Estimates for ideal, clean interfaces

I4/mmm Pt2Si(112) on R-3m PtCoO2(01-12) by estimated r2SCAN+rVV10 => ideal work of separation 2 J m-2